Estimates, from a fitted model

Columns: ML-estimated band gap E_g [eV]; ML-estimated melting point [K]; ML-estimated Debye temperature [K]; ML-estimated formation enthalpy per atom [eV/atom]
CeMoIO4 2.1, 1400, 256, -2.6
TlO 1.4, 970, 164, -0.78
Sr3Te2O9 4.0, 1800, 387, -2.3
BaCr2Se4 1.1, 1500, 228, -1.2
Cs4Hg3S5 3.1, 930, 118, -0.9
KLi0.95Cu0.05Te 2.7, 1100, 211, -1.2
RbPrSiSe4 2.7, 1300, 179, -1.5
BiSCl0.8I0.2 1.8, 820, 158, -0.64
In0.97Ga0.01As0.99P0.03 0.45, 1100, 246, -0.30
Si0.71Ge0.29O2 7.3, 1400, 499, -2.8
Ba1.4Ca0.6TiS2Se2 1.1, 1500, 237, -2.0
FeAg4Se5 0.67, 860, 164, -0.18
Li2MnGe3Se8 2.0, 900, 208, -0.65
Na0.5GePb1.645Ba0.105S4 2.1, 1000, 197, -0.64
C7H9Br4Cd2NO 2.9, 500, 180, -0.30
Ce8Bi2S15 1.4, 1800, 269, -2.0
Nd4Si0.12Ge2.88S12 2.6, 1400, 281, -1.5
Rb2NaSmI6 3.3, 860, 111, -1.7
Sr2Ni0.02Co1.98O5 1.1, 1700, 372, -2.1
P42/mnm RePO4 1.8, 1100, 369, -2.0
InTe0.75Se0.25 0.46, 970, 166, -0.43
Cd0.89Hg0.11Se 1.3, 1400, 177, -0.67
ErMg3P3 1.4, 1800, 405, -1.0
NdZn3P3 0.50, 1500, 352, -0.74
HScSeO 2.5, 1100, 291, -2.0
K2Al3AgSe6 2.8, 1100, 197, -1.2
C2/m Sr2Ni0.1Fe0.9TeO6 2.7, 1800, 432, -2.3
I-42d NaGa2AgS4 2.9, 1100, 248, -0.9
Rb6Ce4Ge2Te6Se7 1.7, 1200, 156, -1.5
Sr2SmTaO6 4.4, 2700, 411, -3.4
GeO1.1Se0.9 3.1, 970, 238, -1.1
Te0.08Si0.92 1.0, 1400, 463, -0.05